Estimates, from a fitted model

For each compound: ML-estimated θ_D [K]; ML-estimated formation enthalpy [eV/atom]
Sr<sub>2</sub>CuTe<sub>0.57</sub>S<sub>0.43</sub>O<sub>6</sub> = 380, -2.25
HfNTi = 430, -1.40
V0.94Rh0.06Te3 = 160, -0.29
Ge<sub>2</sub>RhSc = 350, -0.82
CuNaS<sub>2</sub> = 280, -0.66
LiNiSb = 320, -0.45
AsAuS<sub>4</sub> = 160, -0.06
CuReSn = 270, 0.18